Properties predicted by machine learning for known or invented materials (not first-principles results).

ML-HSE06 + SOC run on In₀.₀₆₂₅Al₀.₈₁₂₅Ga₀.₁₂₅As₀.₉₃₇₅Sb₀.₀₆₂₅/AlPSb (Sb content 12.5%) on a (001) GaAs substrate (remark: this method failed a lab check) finished: conduction band lineup (second layer measured from the first layer) = -0.43 eV
ML-DFT (r2SCAN) run on bismuth oxyselenide (No. 164) finished: directionally averaged lattice thermal conductivity κl at room temperature for a monoisotopic composition (Peierls–Boltzmann equation, r2SCAN) = 2.16 W m⁻¹ K⁻¹
ML-DFT (r2SCAN) run on W₁₀Co₂N₅Br₃ (No. 115) finished: estimated energy band gap = 0.00 eV
ML-DFT (r2SCAN) run on Fe₂Ti₃Zr (No. 123) finished: plasma frequency = 3.79 eV